Every entry in this file is a machine-learned estimate of what the listed functional would return, not a calculated or measured result. Some random noise has been added.

The surrogate r²SCAN functional places the relaxed separation energy per unit area for TiAl(101) bonded to HfO2(110) (polar orthorhombic hafnia structure) with C at 0.60 monolayer coverage in between (remark: not checked against measurements) at 1.88 J/m2.
Using surrogate r2SCAN+rVV10, we find that the relaxed separation energy per unit area for Pb(111) deposited over Mn at 0.43 monolayer coverage on Nb-ended NbB2(0001) (aluminium diboride structure) (remark: this method has passed no lab check, and failed one on pairs that react) is 2.93 J/m2.
Within surrogate r²SCAN, the work of adhesion (energy per area to part the interface into relaxed surfaces, leaving the impurity where the energy is lower) for a layer of Cu(111) on a substrate of SrO-ended SrTiO3(001) (cubic perovskite structure) with a sheet density of 2.6e14 Cl atoms per cm² sandwiched between them (remark: not checked against measurements) comes to 0.37 J/m2.
With the surrogate r²SCAN functional, the work of separation (relaxed separated slabs minus the joined interface, per unit area, with the impurity on its preferred side) for the Ru(0001)/MoN(10-10) (δ-MoN structure) junction incorporating Mg at a dose of 1.1e15 cm^-2 (remark: not checked against measurements) works out to 2.4 J/m2.
Surrogate r2SCAN+rVV10 film-substrate work of separation (including relaxation, with the impurity remaining on the surface where it is more stable) for the Al(001)/Mg-ended KMgF3(001) (cubic perovskite structure) junction incorporating 7.6 atoms/nm² of C (remark: this method failed a lab check: a work of adhesion's change between two substrates): 0.77 J/m2.
Going by surrogate r2SCAN+rVV10, the work of separation (relaxed separated slabs minus the joined interface, per unit area, with the impurity on its preferred side) for a film of Sc(0001) on Si2N2O(110) (sinoite structure) with 3.0 Al atoms per square nanometre at the interface (remark: this method failed its lab check) should be 2.39 J/m2.
Checked the surrogate r2SCAN+rVV10 relaxed separation work (lower of the values for leaving the impurity on the film or on the substrate) for the Sb(0001)/NiSi(111) (MnP structure) boundary decorated with 13.2 Cr atoms per square nanometre (remark: this method has passed no lab check, and failed one on pairs that react) and got about 2.57 J/m2.
Surrogate r2SCAN+rVV10 puts the work of separation for an overlayer of CuZn(110) on MgO(110) (rock salt structure) with 10.7 atoms of Mn per square nanometre at the buried interface (remark: this method failed a lab check: a work of adhesion's change between two substrates) at 2.4 J/m2.
The surrogate r2SCAN+rVV10 functional places the relaxed film-substrate work of separation for Au(001) bonded to Si-ended CoSi(111) (FeSi structure) with H at a dose of 1.2e15 cm^-2 in between (remark: this method has passed no lab check, and failed one on pairs that react) at about 1.26 J/m2.
With surrogate r2SCAN+rVV10, the relaxed film-substrate work of separation for an overlayer of Au(001) on LiYF4(112) (scheelite structure) with 9.9 atoms/nm² of Mn at the buried interface (remark: this method failed a lab check: a work of adhesion's change between two substrates) is about 1.0 J/m2.
Surrogate r²SCAN work of separation for TeO2(101) (paratellurite structure) coated with Cu(111), with a sheet density of 1.2e15 S atoms per cm² at the boundary (remark: not checked against measurements): 0.0 J/m2.
We consider Pt(001) bonded to HfO2(-111) (baddeleyite structure) with 9.2e14 atoms/cm² of N in between (remark: this method failed a lab check: a work of adhesion's change between two substrates), for which the surrogate r2SCAN+rVV10 work of separation (relaxed, with the impurity staying on whichever surface gives the lower energy) is about 0.44 J/m2.
Evaluating the work of separation (relaxed, with the impurity staying on whichever surface gives the lower energy) for an interface holding 13.7 O atoms per square nanometre between Ni(111) and N-ended Ta2N(-12-11) (ε-Fe2N structure) (remark: not checked against measurements) with surrogate r²SCAN gives 0.6 J/m2.
Q: What is the surrogate r2SCAN+rVV10 relaxed work of adhesion for a film of Cr(110) on NbN(110) (rock salt structure) with 5.2e14 atoms/cm² of S at the interface (remark: this method has passed no lab check, and failed one on pairs that react)? A: 1.65 J/m2.
Applied to a layer of Rh(111) on a substrate of Sr2TiO4(001) (K2NiF4 structure) with H at an areal density of 10.7 nm^-2 sandwiched between them (remark: not checked against measurements), surrogate r²SCAN gives the work of separation as 0.89 J/m2.
